Rough figures, taken from calculations and perturbed at random

Within approximate HSE06 hybrid DFT, the N_O–Ca_Hf center in baddeleyite-type hafnium oxide is found to have a (3+/2+) level relative to the valence band maximum of 0.74 eV. Within approximate HSE06 hybrid DFT, C on O's site next to Si on Al's site in α-Al2O3 (R-3c) is found to have a (-/3-) level relative to the valence band maximum of 7.61 eV.